Estimates for ideal, clean interfaces

formula & method & work of separation [J/m²] \\
\hline
MgWO$_{4}$ (010)/Sr$_{2}$Ge (100) interface & ML-r²SCAN+rVV10 & 0.91 \\